Surrogate-model predictions

tetragonal ZrO2, La_i, q = +3 / ML-predicted HSE06 / migration barrier 2.44 eV
Ir (space group Fm-3m), vacancy-mediated W diffusion, fcc, on Ir's site, paired with a vacancy of Ir / surrogate r2SCAN / migration barrier 2.55 eV
bcc Nb, N_Nb bound to a nearest-neighbour Nb vacancy / ML-estimated r2SCAN / diffusion barrier 1.2 eV
C (space group Fd-3m), vacancy-mediated yttrium diffusion, diamond-cubic, on C's site, paired with a vacancy of C, charge +3 / estimated HSE06 / diffusion barrier 8.49 eV
TiSi2, Cd_Si with a neighbouring V_Si, C54 / ML-predicted r2SCAN / migration barrier 1.31 eV
LiTaO3 (space group R3c), I migration by the vacancy mechanism, rhombohedral, on O's site, paired with a vacancy of O, charge +3 / surrogate HSE06 / long-range migration barrier 2.59 eV
zinc-blende CdTe, P_int in charge state +1 / surrogate r2SCAN / hopping barrier for long-range diffusion 0.58 eV
HfSiO4 (space group I41/amd), mobile interstitial Ar with charge -2, zircon-type / surrogate HSE06 / migration barrier 0.72 eV
Au, Au-site Mg with an adjacent Au vacancy, fcc / ML-estimated r2SCAN / kinetic barrier to long-range diffusion 0.56 eV
Y3Al5O12, Se_O bound to a nearest-neighbour O vacancy with charge +2, garnet / ML-estimated r2SCAN / long-range migration barrier 2.56 eV
GaN (space group P63mc), vacancy-mediated Li_Ga (V_Ga partner) carrying total charge -5, wurtzite / ML-estimated r2SCAN / long-range migration barrier 1.95 eV
Al2O3, As interstitial carrying total charge +1, corundum / ML-estimated HSE06 / migration energy 2.14 eV
ZrN, N-site Al with an adjacent N vacancy, rock-salt / estimated r2SCAN / migration enthalpy 4.06 eV
YF3, -1 state of the interstitial Ga atom, orthorhombic / ML-r2SCAN / migration barrier 0.71 eV
TiO2, Fe substituting Ti and migrating via a Ti vacancy carrying total charge -4, anatase / estimated r2SCAN / diffusion barrier 2.26 eV
Ga2O3 (space group C2/m), -4 state of substitutional Ni on the Ga sublattice diffusing with a Ga vacancy, β-phase / ML-predicted r2SCAN / migration barrier 1.84 eV